Estimated by a model fitted to DFT

{"compound": "Co-terminated CoSi(111) (FeSi type) with a Rh(111) overlayer", "method": "ML-predicted r2SCAN+rVV10", "remark": "this method has passed no lab check, and failed one on pairs that react", "work of interfacial separation per unit area [J m⁻²]": 4.2}
{"compound": "tetragonal V₈N(100) deposited on anti-ThCr2Si2-type Gd₂BiO₂(103)", "method": "ML-predicted r2SCAN+rVV10", "interface separation energy [J m⁻²]": 3.1}